Machine-learning estimates, not calculations

Cd(10-10)/MgF2(100) by ML-estimated r²SCAN+rVV10 (remark: this method failed a lab check: work of separation) → work of separation 0.3 J/m²
P4/mmm NbIr(101) on P6422 TaSi2(10-10) by ML-estimated r²SCAN+rVV10 → work of separation 4.1 J/m²
Cu3TaTe4(110)/Cu2CdSiTe4(110) by ML-estimated r²SCAN+rVV10 → work of separation 0.6 J/m²
P4/mmm TiAl(110) on Fm-3m TaC(100) by ML-estimated r²SCAN+rVV10 → work of separation 2.5 J/m²
Fe3Al2Si4(001)/Nb6C5(11-1) by ML-estimated r²SCAN+rVV10 → work of separation 4.1 J/m²
Al(111) on K-ended KMgF3(001) (cubic perovskite structure) by ML-estimated r²SCAN+rVV10 (remark: this method failed a lab check: a work of adhesion's change between two substrates) → work of separation 0.3 J/m²
CuMnAs(100)/PtSe2(0001) by ML-estimated r²SCAN+rVV10 → work of separation 1.1 J/m²
Ti(10-11)/NiGe(101) by ML-estimated r²SCAN+rVV10 → work of separation 4.3 J/m²
VB2(10-11)/CaAgP(10-10) by ML-estimated r²SCAN+rVV10 (remark: this method failed a lab check: work of separation) → work of separation 2.1 J/m²
In(001)/K2PdCl4(111) by ML-estimated r²SCAN+rVV10 (remark: this method failed a lab check: work of separation) → work of separation 0.5 J/m²
HfC(100)/LiAlGe(110) by ML-estimated r²SCAN+rVV10 (remark: this method failed a lab check: work of separation) → work of separation 1.4 J/m²
SrCN2(01-12)/YTaO4(001) by ML-estimated r²SCAN+rVV10 → work of separation 1.1 J/m²